Machine-learning estimates, not calculations

4H-SiC, Mo substituting for Si next to a Ti atom occupying a Si site by ML-HSE06 => E_B (neutral) 0.21 eV
crystalline InGaZnO4, with Ga and Zn ordered in rows, one La atom in place of a host In atom directly beside Re on the In sublattice by surrogate HSE06 => stabilization energy of the pair in La_In(0) + Re_In(+1) → La_In–Re_In(+1) 0.22 eV
alpha-Al2O3 (R-3c), interstitial Na next to interstitial vanadium (V, which isn't a vacancy) by surrogate HSE06 => binding energy (positive if they attract) (Na_i(-1) + vanadium_i(-1) → Na_i–vanadium_i(-2)) 1.05 eV
beta-Si3N4, substitutional Nb on the Si site and the Ge_Si substitutional defect on neighbouring sites by ML-predicted HSE06 (remark: shallow levels aren't counted) => ε(+1/0) − E_V 3.13 eV
GaP (F-43m), interstitial Ru atom in the 0 charge state, zinc-blende by ML-r2SCAN => hopping barrier for long-range diffusion 0.99 eV
wurtzite AlN, W-on-Al substitution and the B_Al substitutional defect side by side by ML-estimated HSE06 => binding energy at E_F = mid-gap 0.31 eV
WS2, +2 state of mobile interstitial Ge, bulk 2H by ML-estimated r2SCAN => migration enthalpy 1.31 eV
AsGa, nitrogen-on-arsenic substitution complexed with a vanadium interstitial defect by ML-predicted hybrid DFT (HSE06) => binding energy (positive if they attract) (Fermi level at the valence band's top) 0.19 eV